Properties predicted by machine learning (not calculations).

Calculations on a-Si0.56Sr0.39B0.05O0.488N0.732 with ML-r²SCAN (remark: a learned potential made the glass) yield a total dielectric constant (electronic + ionic) of 10.6.
With ML-r²SCAN+rVV10, we obtain for NiSi (210) (MnP type) covered by CoAl (110) (remark: this method failed a lab check) a W_sep of 3.28 J/m^2.
With ML-PBEsol, we obtain for hexagonal GaMn3Zr2 (space group P63/mmc, hexagonal) an electrical resistivity at 300 K of 125 μΩ cm.
Calculations on the F impurity in Co at T = 800 K with ML-r²SCAN yield a grain-boundary segregation free energy ΔG_seg of -1.25 eV.
With ML-r²SCAN, we obtain for the (10-10) hexagonal I3LiSe4SiSn3 surface (space group P63, hexagonal) a surface energy per unit area of 0.11 J/m^2.
With ML-r²SCAN+rVV10 with HSE06 band edges, we obtain for Fm-3m PtIn2(111) on R-3m GeSb2Te4(0001) (remark: this method failed a lab check) a Schottky barrier height for electrons of -0.09 eV.
Calculations on a neutral Si vacancy in PdSiPt4 (space group P2/m) (Si-rich) with ML-r²SCAN+rVV10 yield an energy of formation of 3.21 eV.
With ML-r²SCAN+U, we obtain for trigonal Br6SnTlU (space group P-31c, trigonal) an electron band mass of 5.5 m_0.